At the ML-r2SCAN meta-GGA level, Sn<sub>4</sub>GaCaBa<sub>2</sub> (Imma) shows a cohesive energy E<sub>c</sub> including the spin-orbit interaction of 3.25 eV per atom.